ML estimates for real and hypothetical materials:

Within ML-r2SCAN, lanthanum trichloride (LaCl3) (space group Cmcm, orthorhombic) is found to have a shear modulus of 15 GPa.

Na2Mn3FeAs4Pb6O24 (space group C2/m, monoclinic) was studied in ML-r²SCAN+U, where its shear modulus equals 47 GPa.